Learned estimates of DFT results for possibly hypothetical materials (not simulated directly).

At the ML-r²SCAN level, amorphous La0.19Se0.73S0.08 (remark: a learned potential made the glass) shows a static dielectric constant ε0 of 16.2.
According to ML-r²SCAN, amorphous Al34In24Ga23Zr19 oxide (remark: a learned potential made the glass) has a static dielectric constant ε0 of 13.5.
According to ML-r²SCAN, amorphous Mg49Co39W12 oxide (remark: a learned potential made the glass) has a static dielectric constant ε0 of 12.7.
At the ML-r²SCAN level, amorphous Ta0.41La0.4Al0.19O1.91 (remark: a learned potential made the glass) shows a static dielectric constant ε0 of 19.1.
At the ML-r²SCAN level, amorphous Si0.06As0.43Te0.22Se0.29 (remark: a learned potential made the glass) shows a static dielectric constant ε0 of 14.0.
At the ML-r²SCAN level, amorphous silicon potassium aluminum oxynitride (K/(Si+K+Al) = 0.26, Al/(Si+K+Al) = 0.21, N/(N+O) = 0.49) (remark: a learned potential made the glass) shows a static dielectric constant ε0 of 7.8.
At the ML-r²SCAN level, amorphous W0.8Sn0.2O2.8 (remark: a learned potential made the glass) shows a static dielectric constant ε0 of 10.8.
According to ML-r²SCAN, amorphous Ti0.26As0.33Te0.15S0.26 (remark: a learned potential made the glass) has a static dielectric constant ε0 of 21.7.
According to ML-r²SCAN, amorphous hafnium lutetium oxynitride (Lu/(Hf+Lu) = 0.5, N/(N+O) = 0.15) (remark: a learned potential made the glass) has a static dielectric constant ε0 of 18.7.
According to ML-r²SCAN, amorphous Ga0.13Sb0.87 (remark: a learned potential made the glass) has a static dielectric constant ε0 of 31.4.
At the ML-r²SCAN level, amorphous Si0.58N0.19Br0.09H0.14 (mass density 2.303 g cm⁻³) (remark: a learned potential made the glass) shows a static dielectric constant ε0 of 11.6.
At the ML-r²SCAN level, amorphous Si68Al32 oxynitride with 47% N (remark: a learned potential made the glass) shows a static dielectric constant ε0 of 7.43.
At the ML-r²SCAN level, amorphous H-B-N (32 at.% B and 16 at.% N, balance H, mass density 1.936 g cm⁻³) (remark: a learned potential made the glass) shows a static dielectric constant ε0 of 5.87.
According to ML-r²SCAN, amorphous hafnium oxynitride (N/(N+O) = 0.7) (remark: a learned potential made the glass) has a static dielectric constant ε0 of 26.2.
According to ML-r²SCAN, amorphous Si0.9Te0.1O2 (remark: a learned potential made the glass) has a static dielectric constant ε0 of 4.40.
According to ML-r²SCAN, amorphous Ga0.13Ge0.1Te0.77 (remark: a learned potential made the glass) has a static dielectric constant ε0 of 27.2.
At the ML-r²SCAN level, amorphous Si90C10 at 2.266 g/cm³ (remark: a learned potential made the glass) shows a static dielectric constant ε0 of 17.1.
At the ML-r²SCAN level, amorphous Ge0.6W0.4O2.4 (remark: a learned potential made the glass) shows a static dielectric constant ε0 of 7.23.
According to ML-r²SCAN, amorphous Al55B22Ca15Si8 oxide (remark: a learned potential made the glass) has a static dielectric constant ε0 of 7.42.
According to ML-r²SCAN, amorphous Ca0.18Se0.82 (remark: a learned potential made the glass) has a static dielectric constant ε0 of 11.1.
According to ML-r²SCAN, amorphous Ge36Se53Te11 (remark: a learned potential made the glass) has a static dielectric constant ε0 of 11.8.
At the ML-r²SCAN level, amorphous Ge0.57Sb0.11Te0.03S0.29 (remark: a learned potential made the glass) shows a static dielectric constant ε0 of 23.5.
According to ML-r²SCAN, amorphous yttrium boron oxynitride (B/(Y+B) = 0.44, N/(N+O) = 0.41) (remark: a learned potential made the glass) has a static dielectric constant ε0 of 14.9.
According to ML-r²SCAN, amorphous Si77La12P11 oxide (remark: a learned potential made the glass) has a static dielectric constant ε0 of 5.57.
According to ML-r²SCAN, amorphous Hf0.58La0.42O1.79 (remark: a learned potential made the glass) has a static dielectric constant ε0 of 21.8.
According to ML-r²SCAN, amorphous Si82Ga11Sb7 oxide (remark: a learned potential made the glass) has a static dielectric constant ε0 of 4.55.
According to ML-r²SCAN, amorphous Ta0.87Ti0.08Zr0.05O2.43 (remark: a learned potential made the glass) has a static dielectric constant ε0 of 19.9.
According to ML-r²SCAN, amorphous Ge0.46Te0.4Se0.14 (remark: a learned potential made the glass) has a static dielectric constant ε0 of 28.2.
At the ML-r²SCAN level, amorphous Ge0.36As0.16Se0.48 (remark: a learned potential made the glass) shows a static dielectric constant ε0 of 14.1.
At the ML-r²SCAN level, amorphous Ge0.08Te0.26Se0.66 (remark: a learned potential made the glass) shows a static dielectric constant ε0 of 15.1.
At the ML-r²SCAN level, amorphous HfO$_{2}$-ZrO$_{2}$-SiO$_{2}$ (28 mol% ZrO$_{2}$ and 27 mol% SiO$_{2}$, balance HfO$_{2}$) (remark: a learned potential made the glass) shows a static dielectric constant ε0 of 14.7.
According to ML-r²SCAN, amorphous aluminum silicon yttrium oxynitride (Si/(Al+Si+Y) = 0.21, Y/(Al+Si+Y) = 0.19, N/(N+O) = 0.6) (remark: a learned potential made the glass) has a static dielectric constant ε0 of 11.7.